ML estimates for materials that may not exist (not first-principles results):

monolayer HfS2 on NiSi2(111) by ML-r2SCAN+rVV10 -> unrelaxed W_sep 0.51 J/m^2